Rough figures, taken from calculations and perturbed at random

When Ga at a site normally held by Si and the Al-on-Si substitution side by side in silicon is calculated with approximate HSE06, the transition level above valence band (0/-1) is 1.3 eV.

We ran approximate HSE06 on the Ar interstitial [0] in monoclinic HfO2 and found that its migration barrier (within the (1 0 0) plane) is 2.38 eV.

When an empty Al lattice site adjacent to Si occupying one Al site in wurtzite AlN [P63mc] is calculated with approximate HSE06, the -1/-2 thermodynamic level (from VBM) is 2.4 eV.

When Zr_i^0 in 4H-SiC (unpaired electrons: 2) is calculated with approximate r2SCAN (remark: If the spin changes on the way, to 0 unpaired electrons, the barrier in r2SCAN could be as low as 1.45 eV; If the spin changes on the way, to 0 unpaired electrons, the barrier in HSE06 could be as low as 1.50 eV), the migration barrier (within the (0 0 1) plane) is 1.98 eV.

When a nearest-neighbor pair of Mn on the Ga site and Li at a Ga site in alpha-GaN is calculated with approximate HSE06, the energy of the -1/-2 transition below the conduction band bottom is 1.13 eV.

When the Hf_Ga-Hf_Ga complex in β-Ga2O3 is calculated with approximate HSE06, the neutral-state association energy is 0.35 eV.

We ran approximate HSE06 on substitutional C on the O sublattice paired with a F atom occupying an O site in α-Al2O3 and found that its pair binding energy at total charge +3 is -0.71 eV.

We ran approximate HSE06 on Ga on Hf's site next to a vacancy of O in Hf0.5Zr0.5O2 in hafnia's polar orthorhombic form, with Hf and Zr in alternate (001) planes and found that its stabilization energy of the pair in Ga_Hf(-1) + v_O(-2) → Ga_Hf–v_O(-3) is 1.49 eV.

We ran approximate HSE06 on a vacancy on the O site beside Zn in place of one Sn atom in cassiterite (SnO2) and found that its energy gain upon Zn_Sn(0) + v_O(+2) → Zn_Sn–v_O(+2) is 1.56 eV.

When Al on Si's site next to C on O's site in α-quartz SiO2 is calculated with approximate HSE06 (remark: Al_Si–C_O(0) has rearranged away from the named sites), the binding energy with pair and constituents neutral is 2.5 eV.